# Predictions of a model fitted to DFT for known or invented materials (not first-principles results)

Q: What does ML-r2SCAN give for Cs$_{3}$GaO$_{3}$ (C2/m, monoclinic) (at a temperature of 300 K)?
A: The isochoric heat capacity Cv is 1.57 MJ/(m³ K).

Q: What does ML-r²SCAN+U give for NiV(MnO4)2 (P21/m) (at 300 K)?
A: The isochoric heat capacity Cv is 2.91 MJ/(m³ K).